Estimates, from a fitted model

fwiw the ML-estimated band gap energy of Cs2Ge2Zn3S8 is 2.4 eV
Under ambient conditions, Al₄Ge₃S₁₂ has an ML-estimated bandgap of 2.82 electron volts.
IIRC the ML-estimated energy gap of DyRbTe2 is around 2.3 eV.
Bear in mind that CFKMnS₃ has an ML-estimated energy gap of 3.34 eV.
Chapter 3 focuses on BaTi₀.₈₂Zr₀.₁₈O₃ (Pm-3m, #221), with an ML-estimated band gap of 3.5 eV.
Input parameters for LiCd₂InSe₄: ML-estimated band gap = 2.2 eV
At ambient conditions the ML-estimated band gap of KZnP₃O₉ is 6.67 electron volts.
Thanks — so Sr₄Sb₃ has an ML-estimated band gap of 1.1 electron volts, right?
The ML-estimated band-gap energy of Bi₁.₆Sb₀.₄Te₂Se lies near 0.51 eV.
Near room temperature, the ML-estimated band gap of GdBa2SbY4Se12 is 1.65 eV.
We study Y₀.₁₉₆Gd₀.₇₈₄FeO₃, whose ML-estimated band gap is 1.88 eV.
Properties of Ga4Te8Ti
ML-estimated band gap: 1.19 electron volts
Bear in mind that Na₃Sr₂ScSnS₇ has an ML-estimated E_g of 2.26 eV.
Importantly, the ML-estimated fundamental gap of Bi₃S₂Cl₀.₉₈Br₀.₀₂O₁₁ is 5.29 eV.
Thanks — so GaSi₃AgSe₈ has an ML-estimated fundamental band gap of 2.2 eV, right?
yeah LuTeBr has an ML-estimated energy gap of 2.20 eV